Properties predicted by machine learning for materials that may not exist:

ML-r2SCAN+rVV10 gives Dy4B6Te3S5 (R3) a ΔHf of -1.21 eV atom⁻¹.

ML-r2SCAN+rVV10 predicts that CsNa2KBr4 (P2/m) has a ΔHf of -1.88 eV atom⁻¹.

ML-r2SCAN predicts that LaAg(SeO4)2 (R-3) has a ΔHf of -1.33 eV atom⁻¹.

ML-r2SCAN gives Sc3Co3GeS5 (P2/m) a ΔHf of -1.25 eV atom⁻¹.